A fitted model's guesses for real and hypothetical materials (not first-principles results):

According to ML-r²SCAN, O3 Rh1 Sb1 [R3c, No. 161] has a m_h of 2.1 m_e. At the ML-r²SCAN+rVV10 level, amorphous Sb17Ge12Se71 (remark: a learned potential made the glass) shows a Young's modulus of 16 GPa. According to ML-HSE06 on a learned potential's paths, Sr vacancy hopping in Nb2 O10 Sr2 Te1 [Pbca, No. 61] (ion charge: 2, path: the easiest) has a migration energy ΔE_m of 1.6 eV. At the ML-r²SCAN level, Co4 Mn2 Ni14 W1 [P2/m, No. 10] shows a predicted VBM–CBM gap of 0.0 eV. At the ML-r²SCAN level, Hf3 N1 Si1(1 3 0) surface [Cmcm, No. 63] shows a r²SCAN adsorption energy of H of -1.5 eV. At the ML-r²SCAN level, a film of Tm on ZnO(10-10) shows an interface energy per unit area of -7.1 J/m^2. At the ML-r²SCAN level, Ag1 O4 Sc2 [I4/mmm, No. 139] shows a predicted VBM–CBM gap of 0.0 eV. At the ML-r²SCAN level, Ir2 Sn1 Te1 Ti2 [I-42d, No. 122] shows a m_h of 1.0 m_e. According to ML-r²SCAN+rVV10, Ru(0001) on ZnO(10−10) (wurtzite structure) (remark: this method failed a lab check) has a W_sep of 1.9 J/m^2. At the ML-r²SCAN level, La3 O12 Ta1 V2(1 1 1) surface [C2/c, No. 15] shows an ionization energy of 6.8 eV. According to ML-r²SCAN, In2 Ir6 Mg15 Mn2 Sc2 [R3m, No. 160] has a predicted VBM–CBM gap of 0.0 eV. According to ML-r²SCAN+rVV10, YGe3(010) [Cmcm]/InGaZnO4(11-20) [R3m] (remark: this method failed a lab check) has a W_sep of 2.4 J/m^2. According to ML-HSE, Ga on Ge's site in Zn2Ge2As3P [C2] (remark: further charges may be stable) has a trap level E_t − E_v (0/−1) of 0.0 eV. According to ML-r²SCAN+rVV10, Se0.61Te0.34In0.05 glass (remark: a learned potential made the glass) has a formation energy per atom (E_form) of 0.0 eV/atom. According to ML-r²SCAN, Sc3 Se2 Sn1(0 0 1) surface [Immm, No. 71] has a workfunction of 3.3 eV. According to ML-r²SCAN, the (101) surface of Ac2UAs2N2 [C2/m] (from the bulk band edges) has an ionization energy of 3.9 eV.